Estimates for ideal, clean interfaces

[ML-r2SCAN+rVV10] Ba(110) coating on LaAlO3(10−10) (remark: this method failed a lab check: a work of adhesion's change between two substrates): work of separation = 0.93 J m-2
[ML-r2SCAN+rVV10] film of monoclinic Nb2Se(001) on α-Ti2Se(100): work of separation = 2.15 J m-2
[ML-r2SCAN+rVV10] film of cubic DyH2(111) on cubic HoTl(100): work of separation = 1.72 J m-2
[ML-r2SCAN+rVV10] P4/mmm NbRu(111) on R-3m NaTmS2(0001) (remark: this method failed a lab check: work of separation): work of separation = 1.64 J m-2
[ML-r2SCAN+rVV10] film of tetragonal NbTe4(100) on monoclinic TaAs2(20-1): work of separation = 0.65 J m-2
[ML-r2SCAN+rVV10] I4/mmm MoSi2(101) on Cmcm NbB(010): work of separation = 4.36 J m-2
[ML-r2SCAN+rVV10] film of cubic TaN(100) on rock-salt TbAs(100): work of separation = 1.37 J m-2
[ML-r2SCAN+rVV10] film of cubic VN(100) on orthorhombic CaH2(011) (remark: this method failed a lab check: work of separation): work of separation = 1.58 J m-2
[ML-r2SCAN+rVV10] film of antiperovskite Ti3AlN(100) on tetragonal CuAl2(110): work of separation = 2.61 J m-2
[ML-r2SCAN+rVV10] film of cubic Cu3Au(100) on rhombohedral Y2C(0001): work of separation = 3.01 J m-2
[ML-r2SCAN+rVV10] film of cubic Ir(100) on cubic SrHg(110): work of separation = 3.27 J m-2
[ML-r2SCAN+rVV10] P42/n Hf3Ge(100) on P-31m BaSb2O6(10-12) (remark: this method failed a lab check: work of separation): work of separation = 3.74 J m-2
[ML-r2SCAN+rVV10] Fm-3m ErAs(100) on Pnma LaInO3(100) (remark: this method failed a lab check: work of separation): work of separation = 1.19 J m-2
[ML-r2SCAN+rVV10] film of hexagonal Hf(0001) on cubic BaO(100) (remark: this method failed a lab check: work of separation): work of separation = 1.49 J m-2
[ML-r2SCAN+rVV10] film of orthorhombic PtGe(011) on cubic BaS(100) (remark: this method failed a lab check: work of separation): work of separation = 0.68 J m-2
[ML-r2SCAN+rVV10] film of orthorhombic TiSi(110) on antiperovskite K3OI(100) (remark: this method failed a lab check: work of separation): work of separation = 1.65 J m-2